Estimates, from a fitted model

Columns: ML-estimated Debye temperature [kelvin]; ML-estimated bulk modulus [gigapascals]; ML-estimated highest phonon frequency ω_max [cm^-1]; ML-estimated volume per atom [Å³]
AlSn (I4/mcm, tetragonal): 270 56 260 23.8
VTaNbGaW: 330 208 290 16.03
KV2O6: 340 40.4 1000 14.73
MnSi2: 730 152 480 12.21
MnIn3Rh: 230 91 220 19.30
Hf0.05Zr0.95Sb: 300 99 240 23.5
CdAg2Cl4: 140 32.1 230 23.5
Pr1.15In0.85Te3: 190 44.9 170 31.9
Na0.7Ca0.3Cu3Ru4O12: 530 226 680 10.13
BaCo2N2: 350 92 630 15.47
NaIn2AgGeTe6: 150 24.6 240 32.8
Na2Cr3Au3: 210 70 240 18.26
Na1.3Rb0.7 (Im-3m, cubic): 100 4.46 140 56.0
Sr0.92Ni4Sb8.88Si3.12: 290 87 330 21.3
Ir0.89C0.11: 360 364 400 13.32
YIrZn: 240 121 220 18.94